Values estimated by a neural network (not simulated directly):

BaAl4O7 (#31) | ML-hybrid DFT (HSE06) | high-frequency dielectric constant 2.72
Rb3Ge2PSe11 (#29) | ML-hybrid DFT (HSE06) | high-frequency dielectric constant 4.95